ML-HSE06+SOC gives a Zn0.8125Mg0.1875O/AlN heterostructure, (0001) orientation, at the in-plane lattice constant of GaN (remark: this method failed a lab check) a hole barrier from the first layer into the second of 0.47 eV.
ML-DFT-r2SCAN gives the a-SiO2/a-HfO2 interface with P–W oxide interlayer (cation ratio 50:50) (remark: a learned potential made the glass; this method failed a lab check; the HfO2 is largely crystalline) a threshold shift of -0.353 V.
ML-r²SCAN+rVV10 gives a (0 0 1)-oriented silver indium selenide surface in Pnma, #62 an ionization energy of 5.85 eV.
ML-r²SCAN and r²SCAN+rVV10 gives HgCd3Se4 in Pmn21, #31 an electronic permittivity of 7.45.
ML-DFT-r2SCAN gives non-crystalline Ti0.44Si0.44Ta0.06Sc0.06O1.58N0.28 (remark: a learned potential made the glass) a predicted gap with tail states of 2.36 eV.
ML-r²SCAN+rVV10 predicts that non-crystalline Al0.97Hf0.03O0.61N0.61 (remark: a learned potential made the glass) has a formation energy of -2.24 eV/atom.
ML-DFT-HSE06 predicts that CoBr2·2H2O in C2/m, #12 has an electronic permittivity of 3.13.
ML-DFT-r2SCAN gives the a-SiO2/a-HfO2 interface with Lu–Pm oxide interlayer (cation ratio 50:50) (remark: a learned potential made the glass; this method failed a lab check; the HfO2 is largely crystalline) a threshold shift of -0.399 V.
ML-DFT-HSE06 gives La3UO6Cl3 in P63/m a predicted band gap of 3.04 eV.
ML-HSE06+SOC predicts that AlSb/In0.5625Al0.4375As0.4375Sb0.5625 on GaSb(001) (remark: this method failed a lab check) has an electron barrier from the first layer into the second of -0.56 eV.
ML-DFT-HSE06 predicts that PbMo3O6(PO4)2 in P21/m, #11 has a predicted band gap of 2.93 eV.
ML-r²SCAN with HSE06's shift gives non-crystalline Te48Ge37S15 (remark: a learned potential made the glass; this method failed a lab check) a predicted Tauc gap of 0.57 eV.